Estimated by a model fitted to DFT

With ML-HSE06, we obtain for a single Mn interstitial and one Mo atom in place of a host Al atom on neighbouring sites in rhombohedral LaAlO3 (remark: shallow levels aren't counted) a transition level above valence band (+5/+4) of 1.79 eV.

Calculations on a complex of C on the Te site and W substituting for Cd in zinc-blende CdTe with ML-HSE06 (remark: shallow levels aren't counted) yield a transition level above valence band (0/-1) of 1.33 eV.

With surrogate HSE06, we obtain for a P_Se substitution next to Zr in place of one W atom in 2H-WSe2 (remark: shallow levels aren't counted) a thermodynamic charge transition level (-1/-2) from the valence band of 0.67 eV.

With estimated HSE06, we obtain for Ba at a site normally held by Ga paired with substitutional Li on the Ga site at nearest-neighbour distance in zinc-blende GaP (remark: shallow levels aren't counted) a E(+1/0) − E_VBM of 0.24 eV.

Calculations on the 1NN complex of W occupying one Hf site with the Na interstitial in monoclinic HfO2 (space group P21/c) with ML-predicted HSE06 (remark: shallow levels aren't counted) yield a +2/+1 charge-state transition energy above the VBM of 3.27 eV.

Calculations on a vanadium substitutional on silicon next to a beryllium substitutional on silicon in 4H-SiC with estimated HSE06 (remark: shallow levels aren't counted) yield a charge-state transition level (-3/-2) referenced to the VBM of 3.12 eV.

With ML-estimated HSE06, we obtain for the nearest-neighbour configuration of F at an interstitial site and a vacancy left by a missing Si atom in alpha-quartz SiO2 (space group P3221) (remark: shallow levels aren't counted) a transition level above valence band (-1/-3) of 5.03 eV.

With ML-HSE06, we obtain for a complex of Nb occupying one Al site and substitutional I on the O site at nearest-neighbour separation in theta-Al2O3 (space group C2/m) (remark: shallow levels aren't counted) a thermodynamic +1/0 level above the valence band of 5.41 eV.

Calculations on an interstitial Mn atom immediately neighbouring a single K interstitial in β-Ga2O3 (space group C2/m) with ML-HSE06 (remark: shallow levels aren't counted) yield a transition level for +2/+1 relative to the VBM of 3.23 eV.

Calculations on a defect pair of F at the O position and a vanadium interstitial in bixbyite Y2O3 with ML-HSE06 (remark: shallow levels aren't counted) yield a (+2/+3) level relative to the valence band maximum of 3.03 eV.

With ML-estimated HSE06, we obtain for a complex of beryllium substituting for gallium and a nickel interstitial in wurtzite GaN (remark: shallow levels aren't counted) a transition level above valence band (0/-1) of 2.57 eV.

Calculations on an interstitial F atom adjacent to an extra Fe atom between lattice sites in cuprite Cu2O with surrogate HSE06 (remark: shallow levels aren't counted) yield a position of the +1/0 level above the VBM of 1.03 eV.